## Re3P4O14 [P-1]
ML-r²SCAN+U and HSE06 results
total integrated IR intensity: 21364 km/mol

## RbWOCl4 [C2/m]
ML-r²SCAN+rVV10 results
net magnetization: 0.000 μ_B/atom

## Nb3PrAc2Na3K3O15 [P-1]
ML-DFT (r2SCAN) results
bulk modulus B: 67 GPa

## NiRhSn2 [Fm-3m]
ML-DFT (r2SCAN) results
−ε′/ε″ (633 nm): 0.17

## HfPu2Na3Se6 [C2/m]
ML-DFT (r2SCAN) results
ρλ: 105 ×10⁻¹⁶ Ω m²

## In2LuYAs2S11 [P1]
ML-r²SCAN+rVV10 results
average elastic wave velocity vm: 2.12 km/s

## YSbO4 [I41/amd]
ML-DFT (r2SCAN) results
c-axis hole mass mh,c: 4.8 m0

## BP(110) [F-43m] covered by CaAg(010) [Cmcm]
ML-r²SCAN+rVV10 with HSE06 band edges results
remark: this method failed a lab check
EF − Ev at the interface: 0.75 eV

## KC6OF5 [P-1]
ML-r²SCAN+rVV10 shifted to the HSE06 gap results
ideal PCE at 0.5 μm absorber thickness (direct transitions only): 1.0 %

## MgAg2GeS4 [I-4]
ML-DFT (r2SCAN) results
c-axis hole mass mh,c: 1.54 m0

## Cs2CdO2 [I4/mmm]
ML-r²SCAN+rVV10 results
atomization energy per atom: 2.97 eV atom⁻¹

## ZnMgPbF6 [P-31c]
ML-DFT (r2SCAN) results
Fröhlich electron-phonon coupling parameter for holes: 7.2

## Zr3SeS2 [Pm]
ML-r²SCAN+rVV10 results
N(EF): 0.268 per eV per atom

## In4PdZn2Ge3 [P-4m2]
ML-DFT (r2SCAN) results
N(EF): 0.337 per eV per atom

## Li2NiFeF7 [Imma]
ML-r²SCAN+U and HSE06 results
highest LO frequency of the IR-active modes: 657 cm⁻¹

## PbV8O14 [P1]
ML-r²SCAN+U results
mean atomic volume: 10.9 Å3/atom